Predictions of a model fitted to DFT for materials that may not exist (not first-principles results):

formula; theory; remark; work of adhesion Wad for rigid separation [J/m²]
film of Ti3Nb on a-ZrO2; ML-r2SCAN; a learned potential made the glass; 4.49
film of Sc3Ru on a-SiO2; ML-r2SCAN; a learned potential made the glass; 3.08
film of crystalline TaW on a-Al2O3; ML-r2SCAN; a learned potential made the glass; 3.03
Ca3Ru on amorphous HfO2 with 2 O/nm² between them; ML-r2SCAN; a learned potential made the glass; 2.97
film of BeY on a-ZrO2; ML-r2SCAN; a learned potential made the glass; 4.14
film of crystalline VLaC2 on a-ZrO2; ML-r2SCAN; a learned potential made the glass; 2.99
film of Al3Ir on a-SiO2; ML-r2SCAN; a learned potential made the glass; 0.92
film of crystalline IrNi on a-HfSiO4; ML-r2SCAN; a learned potential made the glass; 0.88